Estimates, from a fitted model

# ML-estimated band-gap energy [eV]; ML-estimated thermal conductivity [W/(m K)]; ML-estimated Debye temperature θ_D [K]
FeBr0.75I0.25O: 2.0 4.38 220
NaCaP2S6: 3.2 1.26 270
Sm(AgS)3: 1.8 0.50 200
Cs5SnAs3: 0.8 0.53 110
Ge0.25C0.75O2 (P42/mnm, no. 136): 6.7 5.5 290
Ba3La2Zn2Se2O5: 3.2 1.49 280
P-1 Ca1.92Mg0.08V2O7: 2.7 2.63 460
Sr5B1.2Cr1.8O9F: 2.9 1.62 430
Ge0.08TePb0.92: 0.30 1.57 170
Sm2MnCuO6: 1.2 2.40 410
RbAg3Se1.7S0.3: 1.0 0.291 160
Ti0.9La0.1O2: 3.2 2.68 590
EuV0.95Nb0.05O3: 0.8 3.82 510
CsLuZnTe3: 1.8 0.82 140
FeMo2BrO5: 1.5 3.84 290
LaCrO2.95S0.05: 2.9 4.24 520